# Learned estimates of DFT results for known or invented materials

RbBeAcF6 (P21/m) | ML-r2SCAN meta-GGA | hole mass 9.8 m0
Cu$_{2}$CoGeO$_{5}$ (#12) | ML-r2SCAN+U | hole mass 5.6 m0
Ta$_{8}$Cu$_{16}$BrCl$_{7}$O$_{32}$ (#2) | ML-r2SCAN+U | hole mass 9.6 m0
SrCaSc$_{2}$FeRhS$_{8}$ (#14) | ML-r2SCAN meta-GGA | hole mass 2.34 m0
(ClH$_{3}$)$_{2}$·H$_{2}$O (#14) | ML-r2SCAN+rVV10 | hole mass 4.9 m0
CaMnSe$_{2}$ (#115) | ML-r2SCAN meta-GGA | hole mass 3.07 m0
Rb$_{2}$CdO$_{2}$ (#15) | ML-r2SCAN meta-GGA | hole mass 5.1 m0
Rb$_{3}$BH$_{8}$C$_{10}$I$_{8}$N$_{2}$ (#14) | ML-r2SCAN+rVV10 | hole mass 2.91 m0
CsK$_{3}$Y$_{4}$Co$_{4}$Cl$_{24}$ (#5) | ML-r2SCAN+U+rVV10 | hole mass 14.8 m0
Sr2MnTeSe2 (P1) | ML-r2SCAN+rVV10 | hole mass 2.73 m0
Ca$_{2}$MgO$_{3}$ (#164) | ML-r2SCAN meta-GGA | hole mass 1.83 m0
BaSr$_{3}$Ti$_{4}$O$_{12}$ (#229) | ML-r2SCAN+rVV10 | hole mass 1.92 m0